A fitted model's guesses for possibly hypothetical materials (not simulated directly)

Co2RuSr(01-18) slab (space group R-3m) by ML-r2SCAN => surface formation energy 1.15 J m⁻²
CuNb2Zn3 (space group R-3m) by ML-r2SCAN => rigidity modulus 92 GPa
Bi4Se5Si2Zr5 (space group P4/mmm) by ML-r2SCAN+rVV10 => estimated band gap 0.00 eV
Fm-3m AcH2(111) on P63/mmc Ho(10-10) by ML-r2SCAN+rVV10 (remark: this method failed a lab check) => work of separation 1.47 J m⁻²